Properties predicted by machine learning for known or invented materials (not first-principles results):

ML-r2SCAN run on RhPd2Hf3 [P-3m1], (10-13) surface finished: workfunction = 3.89 eV
ML-HSE06 run on CuMg3O4 [Cm], F on O's site (remark: further charges may be stable) finished: trap level E_t − E_v (0/1+) = 2.27 eV
ML-r²SCAN+rVV10 run on amorphous Al75B25 oxynitride with 47% N (remark: a learned potential made the glass) finished: elastic modulus (E) = 176 GPa
ML-r²SCAN+rVV10 run on trigonal Tb₂Y₃I₁₅ [P3̄1m], 300 K finished: lattice thermal conductivity without isotope scattering = 0.41 W/mK
ML-r2SCAN run on TaN on AlSb(001) finished: specific interface energy γ_i = -0.82 J m-2
ML-r²SCAN+rVV10 with HSE06 band edges run on orthorhombic SrSn (010)/chalcopyrite AgGaTe₂ (110) (remark: this method failed a lab check) finished: electron injection barrier = 0.40 eV
ML-r2SCAN run on a-SiO₂/a-HfO₂ (oxide layer: 50% Ga + 50% Be) (remark: a learned potential made the glass; this method failed a lab check; the HfO2 is largely crystalline) finished: ΔV_th = 0.128 V
ML-r²SCAN+rVV10 run on Ga4Sn2Se4S3 [Aea2] finished: effective mass of electrons = 0.58 m_e